Calculated results with some random noise added

[approximate r2SCAN] TiSi2 (Fddd), Mg migration by the vacancy mechanism, C54, on Ti's site, paired with a vacancy of Ti (remark: 2 of the search's elastic bands or relaxations gave no result, which could hide a lower path): kinetic barrier to long-range diffusion (in all three dimensions) = 3.83 eV
[approximate r2SCAN] WSe2 (P63/mmc), Si migration by the interstitial mechanism, bulk 2H, charge 0: migration enthalpy (within the (0 0 1) plane) = 1.58 eV